ML-r2SCAN+rVV10 with HSE06 band edges predicts that Al(001) in contact with SiO<sub>2</sub>(111) (α-cristobalite structure) has a Schottky barrier to the conduction band of 4.20 eV.